Estimated by a model fitted to DFT

1. Ba(110) on a B-terminated W2B(001) substrate: ML-predicted r²SCAN+rVV10 (remark: this method has passed no lab check, and failed one on pairs that react) interfacial cleavage energy 2.16 J m⁻²
2. P63/mcm Zr5Al3C(0001) on P-3m1 SrMg2Sb2(0001): ML-predicted r²SCAN+rVV10 (remark: this method failed a lab check: work of separation) work of separation (WoS) 2.63 J m⁻²
3. hexagonal Ru(0001) on cubic LaZn(111): ML-predicted r²SCAN+rVV10 work of separation (WoS) 3.28 J m⁻²
4. hexagonal TiB2(10-12) on tetragonal HfO2(100): ML-predicted r²SCAN+rVV10 (remark: this method failed a lab check: work of separation) work of separation (WoS) 2.24 J m⁻²
5. tetragonal YSi2(001) on trigonal Ta2C(0001): ML-predicted r²SCAN+rVV10 work of separation (WoS) 4.36 J m⁻²
6. Pnma Co2Si(100) on C2/m As2Te3(201): ML-predicted r²SCAN+rVV10 (remark: this method failed a lab check: work of separation) work of separation (WoS) 2.72 J m⁻²
7. hexagonal YGa2(10-11) on orthorhombic Ag3Sn(100): ML-predicted r²SCAN+rVV10 work of separation (WoS) 1.8 J m⁻²
8. tetragonal K2PdCl4(201) on tetragonal ZrO2(100): ML-predicted r²SCAN+rVV10 work of separation (WoS) 0.55 J m⁻²
9. hexagonal GaN(10-10) on antifluorite Be2C(111): ML-predicted r²SCAN+rVV10 work of separation (WoS) 2.73 J m⁻²
10. hexagonal MoC(10-10) on tetragonal CoSn2(110): ML-predicted r²SCAN+rVV10 work of separation (WoS) 2.65 J m⁻²
11. cubic SnF3(100) on orthorhombic CaCl2(100): ML-predicted r²SCAN+rVV10 work of separation (WoS) 0.43 J m⁻²
12. bcc Na(110) on hexagonal LaGa2(10-11): ML-predicted r²SCAN+rVV10 work of separation (WoS) 0.95 J m⁻²
13. PbFCl-type BaHBr(001) on orthorhombic Te2SO7(010): ML-predicted r²SCAN+rVV10 work of separation (WoS) 0.24 J m⁻²
14. cubic TiN(100) on tetragonal Cu2ZnSiTe4(103): ML-predicted r²SCAN+rVV10 (remark: this method failed a lab check: work of separation) work of separation (WoS) 0.79 J m⁻²
15. MAX-phase Ti2AlN(10-10) on trigonal Ni2In3(01-11): ML-predicted r²SCAN+rVV10 work of separation (WoS) 1.63 J m⁻²
16. AgMg(110) on an AlF3(11−20) substrate: ML-predicted r²SCAN+rVV10 (remark: this method failed a lab check: a work of adhesion's change between two substrates) interfacial cleavage energy 0.46 J m⁻²
17. tetragonal ZrS(001) on cubic NaF(100): ML-predicted r²SCAN+rVV10 (remark: this method failed a lab check: work of separation) work of separation (WoS) 0.33 J m⁻²
18. cubic Mo3Ge(111) on hexagonal MoSe2(0001): ML-predicted r²SCAN+rVV10 (remark: this method failed a lab check: work of separation) work of separation (WoS) 1.31 J m⁻²
19. fluorite-type NiSi2(111) on monoclinic LuTaO4(010): ML-predicted r²SCAN+rVV10 (remark: this method failed a lab check: work of separation) work of separation (WoS) 0.65 J m⁻²
20. α-Pt2Si(101) on X1-La2SiO5(100): ML-predicted r²SCAN+rVV10 (remark: this method failed a lab check: work of separation) work of separation (WoS) 1.04 J m⁻²
21. α2-Ti3Al(10-10) on bcc Ta(110): ML-predicted r²SCAN+rVV10 work of separation (WoS) 4.24 J m⁻²
22. orthorhombic ThSe2(100) on anti-Ruddlesden-Popper Ca4P2O(001): ML-predicted r²SCAN+rVV10 work of separation (WoS) 0.47 J m⁻²
23. Pm-3m LaPd3(100) on Pm-3m SrMg(100): ML-predicted r²SCAN+rVV10 work of separation (WoS) 3.19 J m⁻²
24. R-3c Ti2O3(0001) on Fm-3m Pd(111): ML-predicted r²SCAN+rVV10 work of separation (WoS) 3.3 J m⁻²